orthorhombic Bi<sub>2</sub>MoO<sub>6</sub>(110)/cubic SrO(100) interface
functional: ML-r2SCAN+rVV10
remark: this method failed a lab check
work per unit area to separate the interface into two free surfaces: 0.82 J m⁻²

cubic TiCoSb(100)/tetragonal CdSiAs<sub>2</sub>(110) interface
functional: ML-r2SCAN+rVV10
remark: this method failed a lab check
work per unit area to separate the interface into two free surfaces: 1.92 J m⁻²

cubic MgS(100)/orthorhombic BaSi<sub>2</sub>O<sub>5</sub>(100) interface
functional: ML-r2SCAN+rVV10
remark: this method failed a lab check
work per unit area to separate the interface into two free surfaces: 0.33 J m⁻²

hexagonal InN(11-20)/cubic PbTiO<sub>3</sub>(100) interface
functional: ML-r2SCAN+rVV10
remark: this method failed a lab check
work per unit area to separate the interface into two free surfaces: 2.07 J m⁻²

orthorhombic ZrSi<sub>2</sub>(001)/orthorhombic Cu<sub>3</sub>Al(001) interface
functional: ML-r2SCAN+rVV10
remark: this method failed a lab check
work per unit area to separate the interface into two free surfaces: 2.61 J m⁻²

hexagonal TaSi<sub>2</sub>(10-10)/tetragonal BaO<sub>2</sub>(001) interface, coincidence cell 2
functional: ML-r2SCAN+rVV10
remark: this method failed a lab check
work per unit area to separate the interface into two free surfaces: 3.87 J m⁻²

tetragonal Ni<sub>3</sub>P(100)/cubic Ca<sub>3</sub>PN(100) interface
functional: ML-r2SCAN+rVV10
remark: this method failed a lab check
work per unit area to separate the interface into two free surfaces: 2.17 J m⁻²

P42/mnm RuO2(110) on Fm-3m MnS(100)
functional: ML-r2SCAN+rVV10
remark: this method failed a lab check
work per unit area to separate the interface into two free surfaces: 1.31 J m⁻²

cubic TiRu(111)/hexagonal CaP(10-10) interface
functional: ML-r2SCAN+rVV10
remark: this method failed a lab check
work per unit area to separate the interface into two free surfaces: 3.02 J m⁻²

cubic NbIr<sub>3</sub>(100)/tetragonal CuInTe<sub>2</sub>(001) interface
functional: ML-r2SCAN+rVV10
remark: this method failed a lab check
work per unit area to separate the interface into two free surfaces: 2.88 J m⁻²

rhombohedral B<sub>6</sub>As(01-12)/hexagonal LiO(10-10) interface
functional: ML-r2SCAN+rVV10
remark: this method failed a lab check
work per unit area to separate the interface into two free surfaces: 3.09 J m⁻²

C2/m TaAs2(100) on F-43m CdTe(100)
functional: ML-r2SCAN+rVV10
remark: this method failed a lab check
work per unit area to separate the interface into two free surfaces: 0.96 J m⁻²